# ML estimates for materials that may not exist

V3Co8Al [P3m1, trigonal]
functional: ML-r²SCAN
estimated band gap: 0.00 eV

film of PtCoO2 on ZnO(10-10)
functional: ML-r²SCAN with HSE06 band edges
remark: this method failed a lab check
Schottky barrier Φn: 1.25 eV

BL PtSe2Br2
functional: ML-r²SCAN+rVV10
remark: this method failed a lab check
work of separation: 0.268 J m⁻²

Zr3Ti2BePd18 [P3m1, trigonal], (01-12) slab
functional: ML-r²SCAN
work function φ: 4.58 eV

Imm2 Cu2SnTe3(121) on F-43m ZnSe(110)
functional: ML-r²SCAN+rVV10
remark: this method failed a lab check
work of separation: 0.53 J m⁻²

Sc4Cr6Fe3IrPt2 [P-6m2, hexagonal]
functional: ML-r²SCAN
bulk modulus: 118 GPa

CuHBS3O12 [P-1], H migration by the vacancy mechanism, charge: 1, path: the easiest
functional: ML-HSE06 on a learned potential's paths
diffusion barrier: 1.22 eV

La2ThAlC [P4/mmm, tetragonal]
functional: ML-r²SCAN
remark: without LO-TO splitting
highest optical phonon frequency at Γ: 324 cm^-1